Crystal  Functional  Remark  n-SBH [eV]
cubic Mo(100)/monoclinic Lu2Si2O7(110) interface  ML-r2SCAN+rVV10 with HSE06 band edges  this method failed a lab check  1.70
cubic Co2MnSn(100)/orthorhombic GdGaO3(001) interface  ML-r2SCAN+rVV10 with HSE06 band edges  this method failed a lab check; 4f levels left out  2.43
cubic Pb(111)/orthorhombic Si2CN4(100) interface  ML-r2SCAN+rVV10 with HSE06 band edges  this method failed a lab check  3.36
orthorhombic CrB(111)/tetragonal CuPN2(100) interface  ML-r2SCAN+rVV10 with HSE06 band edges  this method failed a lab check  2.11
cubic LaZn(110)/orthorhombic MgTe2O5(010) interface  ML-r2SCAN+rVV10 with HSE06 band edges  this method failed a lab check  1.12
Fm-3m Au(110) on Cmc21 K2Se3(010)  ML-r2SCAN+rVV10 with HSE06 band edges  this method failed a lab check  0.31
P63/mmc La(0001) on P42/mnm TiO2(100)  ML-r2SCAN+rVV10 with HSE06 band edges  this method failed a lab check  0.44
cubic Al(100)/tetragonal Bi2O2Te(101) interface  ML-r2SCAN+rVV10 with HSE06 band edges  this method failed a lab check  -0.60